{"compound": "lanthanum platinum copper antimonide La2Pt3CuSb4", "space_group": "P-4m2, tetragonal", "method": "ML-r2SCAN", "imaginary part of the interband dielectric function at 1.5 eV": 17.8}
{"compound": "Mg-Fe-Ga compound Mg3Fe2Ga7", "space_group": "Cmmm, orthorhombic", "method": "ML-r2SCAN", "imaginary part of the interband dielectric function at 1.5 eV": 34.8}
{"compound": "V8Zn4Cu2Pt3W", "space_group": "P4/mmm", "method": "ML-r2SCAN", "imaginary part of the interband dielectric function at 1.5 eV": 34.5}
{"compound": "copper silicide Cu3Si", "space_group": "Pm-3m, cubic", "method": "ML-r2SCAN", "imaginary part of the interband dielectric function at 1.5 eV": 14.4}
{"compound": "strontium platinum gallium arsenide SrPtGaAs2", "space_group": "I-4m2, tetragonal", "method": "ML-r2SCAN", "imaginary part of the interband dielectric function at 1.5 eV": 13.9}
{"compound": "manganese gallium palladium sulfide Mn8Ga6Pd16S3", "space_group": "Cmme, orthorhombic", "method": "ML-r2SCAN", "imaginary part of the interband dielectric function at 1.5 eV": 21.4}
{"compound": "Nb-Rh-Ga compound Nb4RhGa12", "space_group": "Im-3m, cubic", "method": "ML-r2SCAN", "imaginary part of the interband dielectric function at 1.5 eV": 25.5}
{"compound": "La3In3SbPd7Au", "space_group": "I-42m, tetragonal", "method": "ML-r2SCAN", "imaginary part of the interband dielectric function at 1.5 eV": 19.0}
{"compound": "scandium nickel germanide Sc2Ni9Ge", "space_group": "P4/mmm, tetragonal", "method": "ML-r2SCAN", "imaginary part of the interband dielectric function at 1.5 eV": 42.2}
{"compound": "CaIr2GaAs", "space_group": "P4/nmm", "method": "ML-r2SCAN", "imaginary part of the interband dielectric function at 1.5 eV": 21.2}
{"compound": "MgGaF6", "space_group": "R-3m", "method": "ML-r2SCAN+U", "imaginary part of the interband dielectric function at 1.5 eV": 0.601}
{"compound": "zirconium indium arsenide Zr3In2As", "space_group": "Immm, orthorhombic", "method": "ML-r2SCAN", "imaginary part of the interband dielectric function at 1.5 eV": 21.4}